Estimated by a model fitted to DFT

orthorhombic Sr2Sn(001) grown on orthorhombic rhodium(III) oxide (100) / ML-estimated r²SCAN+rVV10 / work of separation W_sep 2.63 J m-2
P4/mbm Mo3B2(100) on P4/mbm V3B2(110) / ML-estimated r²SCAN+rVV10 / work of separation W_sep 5.57 J m-2
NaCl-type indium monotelluride (100) grown on orthorhombic FeAl3Si2(100) / ML-estimated r²SCAN+rVV10 / work of separation W_sep 0.81 J m-2
cubic xenon(110) grown on orthorhombic OsAs2(101) / ML-estimated r²SCAN+rVV10 / work of separation W_sep 0.25 J m-2
Pm-3m ScRh3(111) on C2/c SnNb2O6(100) / ML-estimated r²SCAN+rVV10 (remark: this method failed a lab check: work of separation) / work of separation W_sep 1.74 J m-2
lead(111) on δ-MoN-type molybdenum mononitride (0001) / ML-estimated r²SCAN+rVV10 (remark: this method has passed no lab check, and failed one on pairs that react) / work of separation W_sep 1.38 J m-2
tetragonal PdHg(111) grown on tetragonal bismuth oxybromide (001) / ML-estimated r²SCAN+rVV10 (remark: this method failed a lab check: work of separation) / work of separation W_sep 0.57 J m-2
hexagonal tungsten diboride (0001) grown on orthorhombic thallium fluoride (100) / ML-estimated r²SCAN+rVV10 (remark: this method failed a lab check: work of separation) / work of separation W_sep 0.87 J m-2
tungsten(110) on rutile-type zinc fluoride (100) / ML-estimated r²SCAN+rVV10 (remark: this method has passed no lab check, and failed one on pairs that react) / work of separation W_sep 1.61 J m-2
Pnma Cr3C2(001) on R-3m B13C2(01-12) / ML-estimated r²SCAN+rVV10 / work of separation W_sep 5.52 J m-2
I41md TaP(103) on R-3m Ca2PI(0001) / ML-estimated r²SCAN+rVV10 (remark: this method failed a lab check: work of separation) / work of separation W_sep 0.23 J m-2
ReO3-type uranium trioxide (100) grown on orthorhombic strontium stannate (010) / ML-estimated r²SCAN+rVV10 / work of separation W_sep 1.31 J m-2